{"compound": "Rb3Au3Br8", "space_group": "C2/c, #15", "method": "ML-r2SCAN+rVV10", "CBM effective mass [mₑ]": 0.43}
{"compound": "HoNi3Ge3", "space_group": "I4/mmm, #139", "method": "ML-r²SCAN", "shear modulus [GPa]": 54}
{"compound": "amorphous germanium-arsenic-tellurium-sulfur (13 at.% Ge, 10 at.% As, 32 at.% Te and 45 at.% S)", "method": "an ML model of a learned potential", "density [g/cm^3]": 3.86}
{"compound": "Ag7Se3F", "space_group": "Cm, #8", "method": "ML-r²SCAN", "ωp [eV]": 1.11}
{"compound": "La9Ho2Ge3Pt12Rh6", "space_group": "C2/c", "method": "ML-r²SCAN", "ωp [eV]": 2.04}
{"compound": "VF3", "space_group": "Pm-3m", "method": "ML-r2SCAN+U", "mh [mₑ]": 7.0}
{"compound": "Fe2Al2SiTe2", "space_group": "P2_1/m, #11", "method": "ML-r²SCAN", "formation enthalpy [eV/atom]": -0.21}
{"compound": "crystalline Nb3TiC4/amorphous HfO2 gate stack, interfacial oxygen 2 nm⁻²", "method": "ML-r²SCAN", "remark": "a learned potential made the glass", "unrelaxed work of separation [J m-2]": 3.19}
{"compound": "Zr2TaN4", "space_group": "C2/m, #12", "system": "(112) slab", "method": "an ML model of the study of adsorption in HSE06+D4 (starting from r2SCAN's structures)", "adsorption energy E_ads of OH calculated using HSE06 with the D4 dispersion correction [eV]": -1.52}
{"compound": "Mg2Bi", "space_group": "I4/mmm, #139", "method": "ML-r²SCAN", "ωp [eV]": 3.90}
{"compound": "AlGaSb (31.25% Al)/InGaAs (50% In), pseudomorphic on In0.54Al0.46As(001)", "method": "ML-HSE06+SOC", "remark": "this method failed a lab check", "CBO (In0.5Ga0.5As relative to Al0.3125Ga0.6875Sb) [eV]": -0.91}
{"compound": "Ta3B2(100)/tetragonal YSi2(001)", "method": "ML-r2SCAN+rVV10", "remark": "this method failed a lab check", "work per unit area to separate the interface into two free surfaces [J m-2]": 4.05}